ML-HSE06 + SOC gives the SiGe (Ge fraction 0.71875)/GeSn (Sn fraction 0.125) interface grown on GaAs(001) (remark: this method failed a lab check) a valence band offset (Si$_{0.28125}$Ge$_{0.71875}$ relative to Ge$_{0.875}$Sn$_{0.125}$) of -0.47 eV.
ML-HSE06 + SOC predicts that the AlGaN (Al fraction 0.4375)/InAlN (In fraction 0.1875) interface grown on Al$_{0.0625}$Ga$_{0.9375}$N(10$\bar{1}$0) (remark: this method failed a lab check) has a valence band offset (Al$_{0.4375}$Ga$_{0.5625}$N relative to In$_{0.1875}$Al$_{0.8125}$N) of 0.05 eV.
ML-HSE06 + SOC predicts that the MgSSe (Se fraction 0.6875)/In$_{0.6875}$Al$_{0.125}$Ga$_{0.1875}$As$_{0.5}$P$_{0.5}$ interface grown on InP(001) (remark: this method failed a lab check) has a valence band offset (MgS$_{0.3125}$Se$_{0.6875}$ relative to In$_{0.6875}$Al$_{0.125}$Ga$_{0.1875}$As$_{0.5}$P$_{0.5}$) of -1.67 eV.
ML-HSE06 + SOC predicts that the InAlP (In fraction 0.5)/AlGaAs (Al fraction 0.0625) interface grown on In$_{0.25}$Ga$_{0.75}$P(001) (remark: this method failed a lab check) has a valence band offset (In$_{0.5}$Al$_{0.5}$P relative to Al$_{0.0625}$Ga$_{0.9375}$As) of -0.76 eV.
ML-HSE06 + SOC predicts that Cd0.0625Mg0.9375S/ZnS0.625Se0.375 on Zn0.25Mg0.75S(001) (remark: this method failed a lab check) has a valence band offset (Cd$_{0.0625}$Mg$_{0.9375}$S relative to ZnS$_{0.625}$Se$_{0.375}$) of -1.25 eV.
ML-HSE06 + SOC gives the Al$_{0.0625}$Ga$_{0.9375}$As$_{0.3125}$P$_{0.6875}$/AlGaP (Al fraction 0.625) interface grown on AlAs$_{0.1875}$P$_{0.8125}$(001) (remark: this method failed a lab check) a valence band offset (Al$_{0.0625}$Ga$_{0.9375}$As$_{0.3125}$P$_{0.6875}$ relative to Al$_{0.625}$Ga$_{0.375}$P) of 0.51 eV.
ML-HSE06 + SOC gives the In$_{0.75}$Ga$_{0.25}$As$_{0.75}$Sb$_{0.25}$/InGaSb (In fraction 0.375) interface grown on InAs(001) (remark: this method failed a lab check) a valence band offset (In$_{0.75}$Ga$_{0.25}$As$_{0.75}$Sb$_{0.25}$ relative to In$_{0.375}$Ga$_{0.625}$Sb) of -0.50 eV.
ML-HSE06 + SOC predicts that the AlSb/AlAsP (P fraction 0.1875) interface grown on ZnSe(001) (remark: this method failed a lab check) has a valence band offset (AlSb relative to AlAs$_{0.8125}$P$_{0.1875}$) of 1.37 eV.
ML-HSE06 + SOC gives the In$_{0.5}$Al$_{0.3125}$Ga$_{0.1875}$As/InP interface grown on InP(110) (remark: this method failed a lab check) a valence band offset (In$_{0.5}$Al$_{0.3125}$Ga$_{0.1875}$As relative to InP) of 0.29 eV.
ML-HSE06 + SOC predicts that the ZnCdTe (Zn fraction 0.4375)/Al$_{0.5}$Ga$_{0.5}$As$_{0.4375}$Sb$_{0.5625}$ interface grown on InP(110) (remark: this method failed a lab check) has a valence band offset (Zn$_{0.4375}$Cd$_{0.5625}$Te relative to Al$_{0.5}$Ga$_{0.5}$As$_{0.4375}$Sb$_{0.5625}$) of -0.03 eV.
ML-HSE06 + SOC predicts that the Si/GeSn (Sn fraction 0.0625) interface grown on GaAs(001) (remark: this method failed a lab check) has a valence band offset (Si relative to Ge$_{0.9375}$Sn$_{0.0625}$) of -0.76 eV.
ML-HSE06 + SOC predicts that In0.3125Ga0.6875P/GaAs0.125P0.875 on GaAs0.875Sb0.125(001) (remark: this method failed a lab check) has a valence band offset (In$_{0.3125}$Ga$_{0.6875}$P relative to GaAs$_{0.125}$P$_{0.875}$) of -0.17 eV.